ML-r2SCAN with hybrid band edges gives the a-Sm0.5La0.5O0.91N0.39/GaN heterojunction (remark: a learned potential made the glass; this method failed a lab check; 4f levels left out) a conduction-band edge of Sm0.5La0.5O0.91N0.39 above that of GaN of 0.6 eV.
ML-r2SCAN with hybrid band edges predicts that amorphous La1O1.09N0.27 on SiGe (remark: a learned potential made the glass; this method failed a lab check) has a conduction-band edge of La1O1.09N0.27 above that of SiGe of 1.3 eV.
ML-r2SCAN with hybrid band edges gives the a-Al0.9Ho0.1O0.91N0.39/4H-SiC heterojunction (remark: a learned potential made the glass; this method failed a lab check; 4f levels left out) a conduction-band edge of Al0.9Ho0.1O0.91N0.39 above that of 4H-SiC of 0.6 eV.
ML-r2SCAN with hybrid band edges gives the a-BeO0.86N0.1/monolayer MoTe2 heterojunction (remark: a learned potential made the glass; this method failed a lab check) a conduction-band edge of Be1O0.86N0.1 above that of MoTe2 of 3.4 eV.
ML-r2SCAN with hybrid band edges gives amorphous La0.8Al0.2O1.5 on 4H-SiC (remark: a learned potential made the glass; this method failed a lab check) a conduction-band edge of La0.8Al0.2O1.5 above that of 4H-SiC of 0.5 eV.
ML-r2SCAN with hybrid band edges gives amorphous HfO2 on SiGe (remark: a learned potential made the glass; this method failed a lab check) a conduction-band edge of HfO2 above that of SiGe of 2.0 eV.
ML-r2SCAN with hybrid band edges predicts that the a-Hf0.9Sc0.1O1.42N0.35/GaN heterojunction (remark: a learned potential made the glass; this method failed a lab check) has a conduction-band edge of Hf0.9Sc0.1O1.42N0.35 above that of GaN of 1.3 eV.
ML-r2SCAN with hybrid band edges predicts that amorphous La0.5Pr0.5O0.91N0.39 on GaN (remark: a learned potential made the glass; this method failed a lab check; 4f levels left out) has a conduction-band edge of La0.5Pr0.5O0.91N0.39 above that of GaN of 0.5 eV.
ML-r2SCAN with hybrid band edges gives the a-YTaO4/4H-SiC heterojunction (remark: a learned potential made the glass; this method failed a lab check) a conduction-band edge of YTaO4 above that of 4H-SiC of 0.3 eV.
ML-r2SCAN with hybrid band edges predicts that the a-Ti0.6Hf0.4O2/GaAs heterojunction (remark: a learned potential made the glass; this method failed a lab check) has a conduction-band edge of Ti0.6Hf0.4O2 above that of GaAs of 0.9 eV.
ML-r2SCAN with hybrid band edges predicts that the a-Zr0.7Sb0.3O2.15/GaN heterojunction (remark: a learned potential made the glass; this method failed a lab check) has a conduction-band edge of Zr0.7Sb0.3O2.15 above that of GaN of 1.0 eV.
ML-r2SCAN with hybrid band edges gives the a-Hf0.8Ga0.2O1.9/Ge heterojunction (remark: a learned potential made the glass; this method failed a lab check) a conduction-band edge of Hf0.8Ga0.2O1.9 above that of Ge of 2.5 eV.
ML-r2SCAN with hybrid band edges predicts that amorphous Dy2O3 on 3C-SiC (remark: a learned potential made the glass; this method failed a lab check; 4f levels left out) has a conduction-band edge of Dy2O3 above that of 3C-SiC of 2.6 eV.
ML-r2SCAN with hybrid band edges predicts that the a-Sc0.5P0.5O1.22N0.52/GaN heterojunction (remark: a learned potential made the glass; this method failed a lab check) has a conduction-band edge of Sc0.5P0.5O1.22N0.52 above that of GaN of 2.7 eV.
ML-r2SCAN with hybrid band edges gives the a-Be0.8Ho0.2O1.1/GaAs heterojunction (remark: a learned potential made the glass; this method failed a lab check; 4f levels left out) a conduction-band edge of Be0.8Ho0.2O1.1 above that of GaAs of 2.8 eV.
ML-r2SCAN with hybrid band edges gives the a-Nd2O3/monolayer MoS2 heterojunction (remark: a learned potential made the glass; this method failed a lab check; 4f levels left out) a conduction-band edge of Nd2O3 above that of MoS2 of 3.4 eV.
ML-r2SCAN with hybrid band edges gives the a-Al0.9Mg0.1O0.88As0.38/GaN heterojunction (remark: a learned potential made the glass; this method failed a lab check) a conduction-band edge of Al0.9Mg0.1O0.88As0.38 above that of GaN of 1.7 eV.
ML-r2SCAN with hybrid band edges gives the a-B2Hf2O7/monolayer MoTe2 heterojunction (remark: a learned potential made the glass; this method failed a lab check) a conduction-band edge of B2Hf2O7 above that of MoTe2 of 2.0 eV.
ML-r2SCAN with hybrid band edges predicts that the a-La0.9Ba0.1O1.05N0.26/GaN heterojunction (remark: a learned potential made the glass; this method failed a lab check) has a conduction-band edge of La0.9Ba0.1O1.05N0.26 above that of GaN of 0.7 eV.
ML-r2SCAN with hybrid band edges gives amorphous Ti0.9Hf0.1O2 on Ge (remark: a learned potential made the glass; this method failed a lab check) a conduction-band edge of Ti0.9Hf0.1O2 above that of Ge of 1.2 eV.
ML-r2SCAN with hybrid band edges predicts that the a-Zr0.9Si0.1O2/InP heterojunction (remark: a learned potential made the glass; this method failed a lab check) has a conduction-band edge of Zr0.9Si0.1O2 above that of InP of 2.2 eV.
ML-r2SCAN with hybrid band edges gives the a-B0.8Hf0.2O1.6/GaN heterojunction (remark: a learned potential made the glass; this method failed a lab check) a conduction-band edge of B0.8Hf0.2O1.6 above that of GaN of 3.8 eV.
ML-r2SCAN with hybrid band edges gives amorphous Zr2Ta2O9 on GaN (remark: a learned potential made the glass; this method failed a lab check) a conduction-band edge of Zr2Ta2O9 above that of GaN of 1.3 eV.
ML-r2SCAN with hybrid band edges predicts that amorphous Dy0.8Hf0.2O1.6 on GaN (remark: a learned potential made the glass; this method failed a lab check; 4f levels left out) has a conduction-band edge of Dy0.8Hf0.2O1.6 above that of GaN of 1.4 eV.